Within ML-r²SCAN, hexagonal Na2MgSi(10-11) surface in P6_3/mmc, #194 is found to have an ionization energy of 2.53 eV.